ML estimates.

With ML-r2SCAN+rVV10 with HSE06 band edges, we obtain for the HfO2(100) (P42/nmc)/Ca4P2O(110) (I4/mmm) heterointerface a valence band offset ΔEv (positive if lower in Ca4P2O) of -3.6 eV.